Table 1. Selected properties of fluorine (F). ML-estimated elastic constant C33: 6.2 GPa